Estimates for ideal, clean interfaces

When Fm-3m Pb(100) on Pm-3m LaPd3(111) is calculated with surrogate r2SCAN+rVV10, the W$_{sep}$ is 1.9 J/m². When titanium dioxide (101) (I4$_1$/amd)/Sr$_2$PdO$_3$(001) (Immm) is calculated with surrogate r2SCAN+rVV10, the W$_{sep}$ is 1.1 J/m². We ran surrogate r2SCAN+rVV10 on Pm-3m MgPd(110) on Fd-3m Ca2Nb2O7(110) (remark: this method failed a lab check: work of separation) and found that its W$_{sep}$ is 0.8 J/m². We ran surrogate r2SCAN+rVV10 on Cu$_6$Sn$_5$(100) (C2/c)/Nb$_2$Se$_3$(10-1) (P2$_1$/m) and found that its W$_{sep}$ is 0.7 J/m². We ran surrogate r2SCAN+rVV10 on the palladium(001)–molybdenum disilicide-structured tungsten disilicide (001) interface (remark: this method has passed no lab check, and failed one on pairs that react) and found that its W$_{sep}$ is 4.8 J/m². When P63/mmc PtSb(10-11) on P63/mmc Ta4AlC3(0001) is calculated with surrogate r2SCAN+rVV10, the W$_{sep}$ is 3.6 J/m². When samarium(0001) (P6$_3$/mmc)/HfMo$_2$(100) (Fd-3m) is calculated with surrogate r2SCAN+rVV10, the W$_{sep}$ is 3.5 J/m². We ran surrogate r2SCAN+rVV10 on P63/mmc Mg(10-11) on Ccce AuSn4(001) and found that its W$_{sep}$ is 1.3 J/m². We ran surrogate r2SCAN+rVV10 on Pt$_2$B(10-10) (P6$_3$/mmc)/lutetium(0001) (P6$_3$/mmc) and found that its W$_{sep}$ is 4.7 J/m². When trinickel phosphide (110) (I-4)/yttrium monosilicide (010) (Cmcm) is calculated with surrogate r2SCAN+rVV10, the W$_{sep}$ is 2.7 J/m². When rhodium(110) (Fm-3m)/Pd$_{20}$Te$_7$(01-12) (R-3) is calculated with surrogate r2SCAN+rVV10, the W$_{sep}$ is 3.4 J/m². When I41/amd ThSiO4(100) on Cmc21 Ag2GeS3(110) is calculated with surrogate r2SCAN+rVV10, the W$_{sep}$ is 0.8 J/m². We ran surrogate r2SCAN+rVV10 on potassium chloride (110) (Fm-3m)/gallium antimonide (110) (F-43m) and found that its W$_{sep}$ is 0.5 J/m². When tin tungstate (010) (Pnna)/BiGaO$_3$(001) (Pcca) is calculated with surrogate r2SCAN+rVV10, the W$_{sep}$ is 0.6 J/m². When Pt(111) on WC-ended W2C(110) (ζ-Fe2N structure) is calculated with surrogate r2SCAN+rVV10 (remark: this method has passed no lab check, and failed one on pairs that react), the W$_{sep}$ is 4.6 J/m². When titanium disilicide (010) (Fddd)/molybdenum disulfide (0001) (P6$_3$/mmc) is calculated with surrogate r2SCAN+rVV10 (remark: this method failed a lab check: work of separation), the W$_{sep}$ is 0.5 J/m². When zirconium nitride (100) (Fm-3m)/RbLaO$_2$(0001) (R-3m) is calculated with surrogate r2SCAN+rVV10 (remark: this method failed a lab check: work of separation), the W$_{sep}$ is 0.3 J/m². When tantalum disilicide (10-10) (P6$_4$22)/tantalum digermanide (10-10) (P6$_2$22) is calculated with surrogate r2SCAN+rVV10, the W$_{sep}$ is 4 J/m². We ran surrogate r2SCAN+rVV10 on CuAu$_3$(100) (Pm-3m)/BaMoO$_3$(111) (Pm-3m) and found that its W$_{sep}$ is 2.7 J/m². We ran surrogate r2SCAN+rVV10 on Fm-3m TiC(100) on P42/mnm MgH2(110) (remark: this method failed a lab check: work of separation) and found that its W$_{sep}$ is 1.3 J/m². We ran surrogate r2SCAN+rVV10 on zirconium tritelluride (10-1) (P2$_1$/m)/CoGa(110) (Pm-3m) and found that its W$_{sep}$ is 1.3 J/m². We ran surrogate r2SCAN+rVV10 on indium bismuthide (102) (P4/nmm)/BaAg$_5$(11-21) (P6/mmm) and found that its W$_{sep}$ is 1.3 J/m². We ran surrogate r2SCAN+rVV10 on tin(100) (I4$_1$/amd)/strontium hafnate (001) (Pnma) (remark: this method failed a lab check: work of separation) and found that its W$_{sep}$ is 0.8 J/m². When the bismuth(0001)–FeSi-structured rhodium silicide (001) interface is calculated with surrogate r2SCAN+rVV10 (remark: this method has passed no lab check, and failed one on pairs that react), the W$_{sep}$ is 1 J/m².